Surrogate-model predictions for materials that may not exist (not first-principles results):

When Ag5Ga (space group C2/m) is calculated with ML-r2SCAN+rVV10, the bulk modulus is 109 GPa.

We ran ML-r2SCAN meta-GGA on CdZnSi2P4 (space group I-4) and found that its mh is 0.5 mₑ.

We ran ML-r2SCAN with HSE06 band edges on the Mo3P/Ge(001) contact (remark: this method failed a lab check) and found that its Ec − EF at the interface is 0.6 eV.

We ran ML-r2SCAN meta-GGA on Sr2La3V10Si10 (space group I4/mmm) (remark: without LO-TO splitting) and found that its highest-frequency Γ mode without LO–TO splitting is 387 cm^-1.

We ran ML-r2SCAN with HSE06's shift on amorphous Si64Y18B10P8 oxide (remark: a learned potential made the glass; this method failed a lab check) and found that its predicted band gap energy by the Tauc method is 6.8 eV.

We ran ML-r2SCAN+D3 on amorphous Ge46Se41S13 (remark: a learned potential made the glass) and found that its E_form is -0.2 eV/atom.

When a (0001)-oriented TaAu7 surface (space group P-6m2) is calculated with ML-r2SCAN meta-GGA, the γ_surf is 1.0 J/m^2.

When a (210)-oriented Sc2TiSi2 surface (space group P4/mbm) is calculated with ML-r2SCAN+rVV10, the electron work function is 3.9 eV.

When Ti5Si3 on N-terminated diamond(110) is calculated with ML-r2SCAN meta-GGA, the interface energy per unit area is 4.7 J/m^2.

We ran ML-r2SCAN meta-GGA on amorphous 82.4GeO2–17.6Lu2O3 (mol%) (remark: a learned potential made the glass) and found that its total dielectric constant (electronic + ionic) is 10.

When PbSnO3/Sr0.5Pb0.5Hf0.25Ti0.75O3 on SrZr0.25Ti0.75O3(001) is calculated with an ML model of a dielectric-dependent hybrid+SOC (remark: this method failed a lab check), the valence-band offset (PbSnO3 minus Sr0.5Pb0.5Hf0.25Ti0.75O3) is -0.3 eV.

When PtAlO2 (space group P63/mmc) is calculated with ML-r2SCAN meta-GGA, the electron-phonon resistivity at 300 K is 5 micro-ohm cm.

We ran ML-HSE06 on a learned potential's paths on vacancy-mediated S self-diffusion in AgGe2Sb5S10 (space group R-3m) (ion charge: -2, path: the easiest) and found that its diffusion energy barrier is 0.7 eV.

We ran ML-r2SCAN with HSE06 band edges on the RhSi/N-terminated diamond(111) contact (remark: this method failed a lab check) and found that its Ec − EF at the interface is 1.0 eV.

When Ge_i in Sr2GaGeP (space group P21/m) is calculated with ML-r2SCAN+rVV10 with HSE06 band edges (remark: further charges may be stable), the ε(+1/0) − Ev is 0.2 eV.

We ran ML-r2SCAN meta-GGA on the Ag(Pb) alloy at 400 K and found that its segregation free energy at grain boundaries (ΔF_seg) is -0.3 eV.

When Pnma IrGe(011) on Fd-3m ZnAl2O4(100) is calculated with ML-r2SCAN+rVV10 with HSE06 band edges (remark: this method failed a lab check), the Ec − EF at the interface is 2.5 eV.

We ran ML-r2SCAN+rVV10 with HSE06 band edges on Mg_Y in YScTe2SeS (space group P1) (remark: further charges may be stable) and found that its ε(0/-1) − Ev is 0.0 eV.

When the NbRuSe4 homobilayer is calculated with ML-r2SCAN+rVV10 (remark: this method failed a lab check), the separation energy per unit area is 0.37 J/m^2.

We ran ML-r2SCAN+rVV10 on cubic LiZn(100) on top of tetragonal BaSrTi2O6(110) [perovskite (100)], fit 2 (remark: this method failed a lab check) and found that its work of separation per unit area is 1.8 J/m^2.

We ran ML-HSE06 hybrid DFT on a (010)-oriented WO2F surface (space group P-1) (from the bulk band edges) and found that its ionization potential is 6.6 eV.

When Ti3Fe on an a-ZrO2 substrate, with 7 O/nm² at the interface is calculated with ML-r2SCAN meta-GGA (remark: a learned potential made the glass; this method failed a lab check), the metal gate effective work function is 3.7 eV.

When Ti6GaSbPb (space group P3) is calculated with ML-r2SCAN meta-GGA, the intraband plasma frequency is 1.7 eV.

When amorphous 34.5Sc2O3–59.2WO3–6.3Bi2O3 (mol%) is calculated with ML-r2SCAN meta-GGA (remark: a learned potential made the glass), the total dielectric constant (electronic + ionic) is 16.